formula & space group & functional & interband ε2 (1.5 eV) \\
\hline
tetragonal Ca$_2$FeSn$_7$ & P$\bar{4}$m2, No. 115 & ML-r²SCAN & 31.0 \\
Sr6Pm3AlAgPt2 & #38 & ML-r²SCAN & 18.4 \\
Y2GaAl2 & C2/m & ML-r²SCAN & 20.1 \\
tetragonal Ba$_3$CaCr$_2$Ag & P4/mmm, No. 123 & ML-r²SCAN & 15.6 \\
Cd10As4O3 & C2 & ML-r2SCAN+rVV10 & 5.87 \\
tetragonal MgPb & P4/nmm, No. 129 & ML-r²SCAN & 21.9 \\
cubic YOs$_4$Zn$_{12}$ & Im$\bar{3}$, No. 204 & ML-r²SCAN & 22.9 \\
trigonal Sr$_{12}$Ti$_2$Mn$_3$Bi$_5$ & P3m1, No. 156 & ML-r²SCAN & 9.8 \\